Surrogate-model predictions

{"compound": "Au(110) [Fm-3m]/MgB₇(010) [Imma]", "method": "surrogate r2SCAN+rVV10", "remark": "this method failed a lab check: work of separation", "work per unit area to separate the interface into two free surfaces [J/m^2]": 3.21}
{"compound": "Sc₂C(01-11) [P-3m1]/Co(100) [Fm-3m]", "method": "surrogate r2SCAN+rVV10", "work per unit area to separate the interface into two free surfaces [J/m^2]": 3.19}
{"compound": "TaIr₃(110) [Pm-3m]/HfSi(001) [Pnma]", "method": "surrogate r2SCAN+rVV10", "work per unit area to separate the interface into two free surfaces [J/m^2]": 4.47}
{"compound": "La₂O₃(0001) [P-3m1]/K₂MgH₄(001) [I4/mmm]", "method": "surrogate r2SCAN+rVV10", "work per unit area to separate the interface into two free surfaces [J/m^2]": 0.31}
{"compound": "Pm-3m ScPd3(110) on Fm-3m Cu(110)", "method": "surrogate r2SCAN+rVV10", "work per unit area to separate the interface into two free surfaces [J/m^2]": 3.3}
{"compound": "AlSb(110) [F-43m]/Cu₂GeS₃(010) [Cc]", "method": "surrogate r2SCAN+rVV10", "work per unit area to separate the interface into two free surfaces [J/m^2]": 0.89}
{"compound": "TaSb₂(001) [C2/m]/KAgO(110) [I4/mmm]", "method": "surrogate r2SCAN+rVV10", "remark": "this method failed a lab check: work of separation", "work per unit area to separate the interface into two free surfaces [J/m^2]": 2.53}
{"compound": "HfMo₂(111) [Fd-3m]/Pm(0001) [P6₃/mmc]", "method": "surrogate r2SCAN+rVV10", "work per unit area to separate the interface into two free surfaces [J/m^2]": 3.39}
{"compound": "Cr₃C₂(100) [Pnma]/YGe₃(010) [Cmcm]", "method": "surrogate r2SCAN+rVV10", "work per unit area to separate the interface into two free surfaces [J/m^2]": 4.05}
{"compound": "In(110) [I4/mmm]/Ba₂OTe(001) [P4/nmm]", "method": "surrogate r2SCAN+rVV10", "remark": "this method failed a lab check: work of separation", "work per unit area to separate the interface into two free surfaces [J/m^2]": 0.44}
{"compound": "Ru(0001) [P6₃/mmc]/Ir₃Si(101) [I4/mcm]", "method": "surrogate r2SCAN+rVV10", "work per unit area to separate the interface into two free surfaces [J/m^2]": 5.47}
{"compound": "Pt₃Sn(111)/Al-ended Ti₂AlC(0001) interface", "method": "surrogate r2SCAN+rVV10", "remark": "this method has passed no lab check, and failed one on pairs that react", "reversible work per unit area to separate the interface into two free surfaces [J/m^2]": 3.76}
{"compound": "BN(0001) [P6₃/mmc]/HfSe₃(001) [P2₁/m]", "method": "surrogate r2SCAN+rVV10", "work per unit area to separate the interface into two free surfaces [J/m^2]": 0.3}
{"compound": "Fd-3m LaRu2(100) on P4mm BaTiO3(110)", "method": "surrogate r2SCAN+rVV10", "remark": "this method failed a lab check: work of separation", "work per unit area to separate the interface into two free surfaces [J/m^2]": 1.75}
{"compound": "In(101) on MoO2(100) (tugarinovite structure)", "method": "surrogate r2SCAN+rVV10", "remark": "this method has passed no lab check, and failed one on pairs that react", "reversible work per unit area to separate the interface into two free surfaces [J/m^2]": 0.84}
{"compound": "Hf₅Al₃N(10-10) [P6₃/mcm]/SrRuO₃(010) [Pnma]", "method": "surrogate r2SCAN+rVV10", "work per unit area to separate the interface into two free surfaces [J/m^2]": 4.35}
{"compound": "P42/mnm MoO2(101) on Pm-3m YZn(110)", "method": "surrogate r2SCAN+rVV10", "work per unit area to separate the interface into two free surfaces [J/m^2]": 2.95}
{"compound": "Be(0001) [P6₃/mmc]/MgAl₂Se₄(0001) [R-3m]", "method": "surrogate r2SCAN+rVV10", "remark": "this method failed a lab check: work of separation", "work per unit area to separate the interface into two free surfaces [J/m^2]": 0.24}
{"compound": "ZrN(100) [Fm-3m]/ScPtSb(100) [F-43m]", "method": "surrogate r2SCAN+rVV10", "remark": "this method failed a lab check: work of separation", "work per unit area to separate the interface into two free surfaces [J/m^2]": 1.88}
{"compound": "GaSe(0001) [P6₃/mmc]/CaO(100) [Fm-3m]", "method": "surrogate r2SCAN+rVV10", "work per unit area to separate the interface into two free surfaces [J/m^2]": 0.36}
{"compound": "TiN(001) on NaTaO3(001) (orthorhombic perovskite structure)", "method": "surrogate r2SCAN+rVV10", "remark": "this method failed a lab check: a work of adhesion's change between two substrates", "reversible work per unit area to separate the interface into two free surfaces [J/m^2]": 1.25}
{"compound": "Li₃N(10-10) [P6/mmm]/CdF₂(110) [Fm-3m]", "method": "surrogate r2SCAN+rVV10", "work per unit area to separate the interface into two free surfaces [J/m^2]": 1.97}
{"compound": "ScGe(001) [Cmcm]/Cu₃Ge(100) [Pmmn]", "method": "surrogate r2SCAN+rVV10", "work per unit area to separate the interface into two free surfaces [J/m^2]": 1.97}
{"compound": "P4/mbm V3B2(100) on Pm-3m CsCl(110)", "method": "surrogate r2SCAN+rVV10", "remark": "this method failed a lab check: work of separation", "work per unit area to separate the interface into two free surfaces [J/m^2]": 1.12}